Estimates for ideal, clean interfaces

Formula; Method; Remark; Work of separation [J/m²]
P-62m TaN(11-20)/I4/mmm Sm2O2Te(103); ML-r2SCAN+rVV10; this method failed a lab check: work of separation; 1.2
P-6m2 WN(0001)/P4132 Ta3Al2C(100); ML-r2SCAN+rVV10; -; 5.96
Cmc21 Si2N2O(110)/Pnna GeAsSe(001); ML-r2SCAN+rVV10; -; 0.67
R-3m CdCN2(01-12)/F-43m TmNiSb(110); ML-r2SCAN+rVV10; -; 1.25
Pm-3n Mo3Ga(110) on Pm-3m ScPd3(111); ML-r2SCAN+rVV10; -; 3.65
Cmcm ZrSi2(010)/I-42d ZnSiAs2(100); ML-r2SCAN+rVV10; this method failed a lab check: work of separation; 1.86
Pm-3m YPd3(111) on P63/mmc Cr2AlC(0001); ML-r2SCAN+rVV10; -; 4.2
I4/mcm TiSb2(101)/Pm-3m TmTl(111); ML-r2SCAN+rVV10; -; 2
P6/mmm VB2(10-11)/Fm-3m Pt(100); ML-r2SCAN+rVV10; -; 4.39
I-42d CdSiAs2(101)/Fd-3m Si(100); ML-r2SCAN+rVV10; -; 1.04
Fm-3m KH(100) on R-3c Al2O3(0001); ML-r2SCAN+rVV10; -; 1.51
P4/mmm MnPd(110)/P63/mmc Re(0001); ML-r2SCAN+rVV10; -; 3.93
Pm-3m NbIr3(110)/P-3m1 AgScSe2(0001); ML-r2SCAN+rVV10; this method failed a lab check: work of separation; 2.16
Fddd Sc2S3(001)/Fm-3m Cs2GeF6(110); ML-r2SCAN+rVV10; -; 0.43
Pm-3m LaZn(100)/I41/a CaWO4(001); ML-r2SCAN+rVV10; this method failed a lab check: work of separation; 2.19
Fm-3m Pt(100)/Cmce KO(110); ML-r2SCAN+rVV10; this method failed a lab check: work of separation; 1.16
I4/mmm HfH2(101) on P6/mmm AlB2(10-11); ML-r2SCAN+rVV10; -; 2.88
Fm-3m Ac(111)/Pm-3n Mo3Si(111); ML-r2SCAN+rVV10; -; 3.08
Fm-3m ScSb(100) on R-3m NaScO2(10-11); ML-r2SCAN+rVV10; this method failed a lab check: work of separation; 0.84
Cmcm NbB(111) on Pnma PtSi(100); ML-r2SCAN+rVV10; -; 3.62
P21/m NbSe3(001) on Fm-3m HoN(100); ML-r2SCAN+rVV10; this method failed a lab check: work of separation; 0.86
Pm-3m Ti3AlC(111)/Pm-3m BaMoO3(111); ML-r2SCAN+rVV10; -; 3.86
I4/mmm Gd2BiO2(101)/R-3m TlBiTe2(0001); ML-r2SCAN+rVV10; this method failed a lab check: work of separation; 0.45
Pa-3 PtAs2(100)/Pnma SrSnO3(010); ML-r2SCAN+rVV10; -; 1.48
Cmcm BaPd(111)/Pbam Ru5Si3(100); ML-r2SCAN+rVV10; -; 2.51
R-3c LaAlO3(01-12)/Fm-3m KF(100); ML-r2SCAN+rVV10; -; 0.64
TaSi2(0001)–Ir(001) interface; ML-r2SCAN+rVV10; this method has passed no lab check, and failed one on pairs that react; 5.74
R3m NiS(10-11)/P-6m2 MoP(0001); ML-r2SCAN+rVV10; -; 3.66
I4/mcm Ir3Si(001) on Pnma Sn2S3(001); ML-r2SCAN+rVV10; this method failed a lab check: work of separation; 1.93
P6/mmm YSi2(10-10)/I4/mmm Mn2Au(103); ML-r2SCAN+rVV10; -; 2.31
SrF2(110)–Co(0001) interface; ML-r2SCAN+rVV10; this method failed a lab check: a work of adhesion's change between two substrates; 0.45
P-3m1 Sb2Te(0001)/Fm-3m Ir(111); ML-r2SCAN+rVV10; -; 2.09